A fitted model's guesses (not simulated directly)

Crystal; Symmetry; Theory; Remark; Estimated bandgap [eV]
Ta10Mn6C15; Im-3m; ML-r2SCAN meta-GGA; -; 0.0
BaRuF5; P21/c; ML-r2SCAN meta-GGA; -; 0.8
U3Li2Na3S2Cl14; C2/m; ML-r²SCAN+U; -; 1.3
CaLaGa3Si3Ni11; Cmcm; ML-r2SCAN meta-GGA; -; 0.0
Au12Pd5SnV2Mg2; P4/nmm; ML-r2SCAN meta-GGA; -; 0.0
Ca5LuZr5Ge3C4; Imm2; ML-r2SCAN meta-GGA; -; 0.0
Pt20La3Si6; Fm-3m; ML-r2SCAN meta-GGA; -; 0.0
AgCuBa2N; P2_1/m; ML-r²SCAN+rVV10; -; 0.0
Sc9Mg12Hf3S28; F222; ML-r2SCAN meta-GGA; -; 0.0
Ni3Fe8TeO18; P3; ML-r²SCAN+U; -; 2.0
TiZn3; P4_12_12; ML-r2SCAN meta-GGA; -; 0.0
SnIn2Zn2Sb; Cm; ML-DFT (PBEsol); -; 0.0
AlNd3Ge3; Cmcm; ML-r2SCAN meta-GGA; 4f levels left out; 0.0
Rh4Pt2Pd3; C222_1; ML-r2SCAN meta-GGA; -; 0.0
Al3ZnNi4; P4/mmm; ML-DFT (PBEsol); -; 0.0
Ni2Rh6Co; C2/m; ML-r2SCAN meta-GGA; -; 0.0